Surrogate-model predictions

monoclinic tungsten trioxide-structured WO3(001)–CoAl(110) interface | ML-predicted r2SCAN+rVV10 (remark: this method failed a lab check: a work of adhesion's change between two substrates) | work of separation 1.26 J m⁻²
SrHg(111)/TiAl3(101) interface | ML-predicted r2SCAN+rVV10 | work of separation 1.95 J m⁻²
PdCu3(110)/TiO2(101) (I41/amd) interface | ML-predicted r2SCAN+rVV10 (remark: this method failed a lab check: work of separation) | work of separation 1.16 J m⁻²
ZrAl3(001)/NbAs(001) interface | ML-predicted r2SCAN+rVV10 | work of separation 3.93 J m⁻²